Learned estimates of DFT results for possibly hypothetical materials (not first-principles results).

ML-r2SCAN+rVV10 run on amorphous Ge5S56Se39 (remark: a learned potential made the glass) finished: Young modulus = 10.6 GPa